Estimated by a model fitted to DFT

surrogate r2SCAN+rVV10 gives TiN(100) (Fm-3m) deposited on YbIn(100) (Pm-3m) a work per unit area to separate the interface into two free surfaces of 1.31 J/m².

surrogate r2SCAN+rVV10 gives Mo2B(001) (I4/mcm) deposited on CdCN2(01-12) (R-3m) (remark: this method failed a lab check: work of separation) a work per unit area to separate the interface into two free surfaces of 2.14 J/m².

surrogate r2SCAN+rVV10 predicts that Pm-3m VRh3(100) on Pbam Ru5Si3(010) has a work per unit area to separate the interface into two free surfaces of 5.17 J/m².

surrogate r2SCAN+rVV10 gives TaN(100) (Fm-3m) deposited on NbSe2(0001) (P6_3/mmc) a work per unit area to separate the interface into two free surfaces of 1.85 J/m².

surrogate r2SCAN+rVV10 gives P-3m1 SiTe2(0001) on Fm-3m PbTe(100) (remark: this method failed a lab check: work of separation) a work per unit area to separate the interface into two free surfaces of 0.38 J/m².

surrogate r2SCAN+rVV10 gives NbN(10-10) (P-6m2) deposited on GaP(100) (F-43m) (remark: this method failed a lab check: work of separation) a work per unit area to separate the interface into two free surfaces of 1.32 J/m².

surrogate r2SCAN+rVV10 gives TaP(101) (I4_1md) deposited on Zn2V2O7(110) (C2/m) (remark: this method failed a lab check: work of separation) a work per unit area to separate the interface into two free surfaces of 1.69 J/m².

surrogate r2SCAN+rVV10 gives V(110) (Im-3m) deposited on IrGe4(0001) (P3_121) a work per unit area to separate the interface into two free surfaces of 3.96 J/m².

surrogate r2SCAN+rVV10 predicts that SrHg(100) (Pm-3m) deposited on LiF(100) (Fm-3m) (remark: this method failed a lab check: work of separation) has a work per unit area to separate the interface into two free surfaces of 0.53 J/m².

surrogate r2SCAN+rVV10 gives Fm-3m Pt(100) on Im-3m Cs(100) a work per unit area to separate the interface into two free surfaces of 1.94 J/m².

surrogate r2SCAN+rVV10 predicts that LaRhO3(001) (Pnma) deposited on Si(100) (Fd-3m) has a work per unit area to separate the interface into two free surfaces of 3.02 J/m².

surrogate r2SCAN+rVV10 gives P-6m2 WC(11-20) on Fm-3m HoTe(100) a work per unit area to separate the interface into two free surfaces of 2.15 J/m².